monoclinic Sr₂TiPt₃Si₄ in Pm
functional: ML-r2SCAN meta-GGA
plasma energy: 3.35 eV

(110) tetragonal Li₂Hf₃Ta₄Sn₆B₃ surface in I4̄2d
functional: ML-r2SCAN meta-GGA
surface energy γ: 1.52 J/m^2

(011̄1) trigonal ScCu₃Ga₂ surface in P3̄m1
functional: ML-r2SCAN meta-GGA
r²SCAN adsorption energy of Cl: -2.18 eV

tetragonal Cs₃Sb₃Rh₁₂Au in P4/mmm
functional: ML-r2SCAN meta-GGA
formation energy from the elements: -0.11 eV atom⁻¹

AlInN₂(100) [Pmc2₁] [wurtzite (11-20)] with a ZnTe(110) [F4̄3m] overlayer
functional: ML-r2SCAN+rVV10 with HSE06 band edges
ΔE_v (ZnTe relative to AlInN₂): 1.07 eV

NiSb₂(101) [Pnnm]/SrO(100) [Fm3̄m]
functional: ML-r2SCAN+rVV10
remark: this method failed a lab check
interfacial work of separation: 0.56 J/m^2

1L InSe contacted by Ag(110)
functional: ML-r2SCAN+rVV10 with HSE06 band edges
remark: this method failed a lab check
barrier height Φ_Bn: 0.10 eV

orthorhombic SrErCu₃O₄ in Fmm2, O-site vacancy
functional: ML-r2SCAN with HSE06 band edges
remark: further charges may be stable; 4f levels left out
charge-state transition level (+/0) referenced to the VBM: 1.03 eV

trigonal CuCa₁₇Se₃₆ in P3̄m1
functional: ML-HSE06+D3
estimated E_g: 0.11 eV

cubic Fe₅GeB₂ in Pm3̄m, neutral Fe-site vacancy, Fe-rich growth conditions
functional: ML-r2SCAN meta-GGA
defect formation energy: 1.02 eV

(211) cubic Cs₂KAs surface in F4̄3m, from the bulk band edges
functional: ML-r2SCAN meta-GGA
VBM depth below vacuum: 1.80 eV

rhombohedral Bi₂TeS₂ in R3̄m, interstitial Te, in the growth regime where the defect forms most readily
functional: ML-r2SCAN+rVV10 with HSE06 band edges
remark: further charges may be stable
formation energy for E_F in the middle of the band gap: 1.46 eV

orthorhombic Mg₄SeO₃ in Pmn2₁, neutral Mg-site vacancy, Mg-rich growth conditions
functional: ML-r2SCAN+rVV10
defect formation energy: 7.13 eV

tetragonal AgNiCdSiS₄ in I4̄
functional: ML-r2SCAN+rVV10
electron effective mass m*: 3.9 m_0

MoN(101̄0) (δ-MoN type)/NiAl(110) interface
functional: ML-r2SCAN+rVV10
remark: this method failed a lab check
interfacial work of separation: 2.35 J/m^2

Zr solute in Al at 900 K
functional: ML-r2SCAN meta-GGA
free energy change per solute atom on segregation from the bulk to grain boundaries: -0.42 eV